Q: What does ML-DFT-r2SCAN give for K4 P2 S9 V1 (Pna2₁, #33)?
A: The total infrared intensity is 4186 km/mol.

Q: What does ML-DFT-r2SCAN give for C2 S1 Se1 (F4̄3m, #216)?
A: The total infrared intensity is 238 km/mol.

Task: estimate the ML-DFT-r2SCAN result for Mg3InN3 (P2/m).
Answer: total infrared intensity 6673 km/mol

Q: What does ML-DFT-r2SCAN give for Rb3Zn2F7 (I4/mmm)?
A: The total infrared intensity is 2260 km/mol.

Task: estimate the ML-DFT-r2SCAN result for C₂H₃ON₅ (P2₁/m, #11).
Answer: total infrared intensity 6396 km/mol

Task: estimate the ML-DFT-r2SCAN result for Cd2 Rh4 Se20 Sm6 Zn3 (C2/m, #12).
Answer: total infrared intensity 5861 km/mol

Q: What does ML-DFT-r2SCAN give for H4 N2 Sr1 (P2₁/c, #14)?
A: The total infrared intensity is 1728 km/mol.

Task: estimate the ML-DFT-r2SCAN result for trirutile MgTa₂O₆.
Answer: total infrared intensity 12978 km/mol